| Formula | Space group | Theory | Resistivity scaling figure of merit ρλ for the best axis [×10⁻¹⁶ Ω m²] |
|---|---|---|---|
| AlLaNPt | P4/nmm, no. 129 | ML-DFT (r2SCAN) | 16 |